Predictions of a model fitted to DFT for real and hypothetical materials (not calculations)

When BaMg₂Si (space group Cmcm, no. 63) is calculated with ML-r2SCAN, the K_0 is 35.9 GPa.
We ran ML-r2SCAN on amorphous Sc63La29Ti8 oxide (remark: a learned potential made the glass) and found that its estimated E_gap (incl. tail states) is 3.64 eV.
When Sc₄TiRu₅ (space group P-3m1, no. 164) is calculated with ML-r2SCAN, the G is 68 GPa.
When SrCu2Se2 (space group Pnma) is calculated with ML-r2SCAN+rVV10, the G is 31.0 GPa.
When the (001) surface of Sc8Se9S3 (space group Cmme) (from the bulk band edges) is calculated with ML-r2SCAN+rVV10, the VBM depth below vacuum is 5.76 eV.
We ran ML-r2SCAN+rVV10 on the In(001)–ML ZrSe₂ interface and found that its work per unit area to rigidly separate the interface is 0.50 J/m2.
When NbVO5 (space group Cc) is calculated with ML-r2SCAN+U (remark: without LO-TO splitting), the maximum zone-center phonon frequency (no LO-TO splitting) is 1023 1/cm.
We ran ML-r2SCAN+rVV10 on CaEu₄C₃P₂ (space group Pnma, no. 62) and found that its G is 31.1 GPa.
We ran ML-r2SCAN on Pt₂CuAu (space group C2/m, no. 12) and found that its heat of formation is -0.08 eV per atom.
We ran ML-r2SCAN with HSE06 band edges on a La antisite on the Al site (La_Al) in LaAl₇S₁₂ (space group R-3, no. 148) (in the growth that favours it most) (remark: further charges may be stable) and found that its formation energy (E_F = E_g/2) is 2.02 eV.
We ran ML-r2SCAN on the Cu host with Bi solute at T = 400 K and found that its free energy of grain boundary segregation is -1.05 eV.
We ran an ML model of a dielectric-dependent hybrid + SOC on YLuO3/BaSn0.5Ge0.5O3 on BiAlO3(001) (remark: this method failed a lab check) and found that its VBM of YLuO₃ relative to BaSn₀.₅Ge₀.₅O₃ is 0.89 eV.
We ran ML-r2SCAN on the (0001) surface of Ca4Eu8Al6Ga3Ni3 (space group P3) and found that its work function is 2.65 eV.
When the (100) surface of La₂NiGe₃ (space group Pmm2, no. 25) is calculated with ML-r2SCAN, the surface energy σ is 1.08 J/m2.
We ran an ML model of a dielectric-dependent hybrid + SOC on the β-AlₓIn₁₋ₓGaO₃ (x = 0.5)/β-(AlₓGa₁₋ₓ)₂O₃ (x = 0.25) heterojunction, strained to β-In₀.₂₅Ga₁.₇₅O₃ (010) (remark: this method failed a lab check) and found that its VBM of β-Al₀.₅In₀.₅GaO₃ relative to β-Al₀.₅Ga₁.₅O₃ is 0.09 eV.
We ran ML-r2SCAN with HSE06's shift on amorphous (Al₂O₃)₀.₆₈(P₂O₅)₀.₂₅(In₂O₃)₀.₀₇ (remark: a learned potential made the glass; this method failed a lab check) and found that its estimated Tauc gap is 5.20 eV.
When Ti₄OS (space group I4₁md, no. 109) is calculated with ML-r2SCAN, the heat of formation is -1.56 eV per atom.
When cubic ScB₁₂(111) on a hexagonal Cd(0001) substrate is calculated with ML-r2SCAN+rVV10 (remark: this method failed a lab check), the interface separation energy is 1.84 J/m2.
When a neutral O-site vacancy (V_O) in HfO₂ (space group Pbca, no. 61) (O-rich) is calculated with ML-r2SCAN, the E_f is 6.58 eV.
We ran ML-HSE06 on Br at the Se position (Br_Se) in Ba₂B₄Se₁₃ (space group P2₁/c, no. 14) (remark: further charges may be stable) and found that its (0/−1) thermodynamic transition level above the valence band edge is 0.94 eV.
We ran ML-r2SCAN+U on Ba₃SrMn₄O₁₂ (space group Pmm2, no. 25) and found that its effective mass (holes) is 2.93 mₑ.
When Hg5Bi4Se4S4 (space group R-3m) is calculated with ML-r2SCAN, the estimated band gap is 0.04 eV.
When C₈H₁₂ClN₃O₃S (space group P2₁, no. 4) is calculated with ML-r2SCAN+rVV10, the effective mass (holes) is 9.0 mₑ.
When the In₀.₄₃₇₅Al₀.₅Ga₀.₀₆₂₅Sb/In₀.₁₂₅Ga₀.₈₇₅As₀.₂₅Sb₀.₇₅ heterojunction, strained to In₀.₆₂₅Al₀.₃₇₅As (001) is calculated with ML-HSE06 + SOC (remark: this method failed a lab check), the VBM of In₀.₄₃₇₅Al₀.₅Ga₀.₀₆₂₅Sb relative to In₀.₁₂₅Ga₀.₈₇₅As₀.₂₅Sb₀.₇₅ is 0.08 eV.